Learned estimates of DFT results for known or invented materials:

When Zn(0001) bonded to Li2CO3(001) is calculated with ML-r2SCAN+rVV10 with HSE06 band edges, the electron injection barrier is 3.57 eV.